Values estimated by a neural network for known or invented materials (not first-principles results)

- CuPd(110) on SiC(10−10) (4H structure): ML-r2SCAN+rVV10 with HSE06 band edges electron barrier 1.86 eV
- cubic rubidium zinc fluoride (RbZnF3) [No. 221]: ML-HSE06 predicted band gap 6.48 eV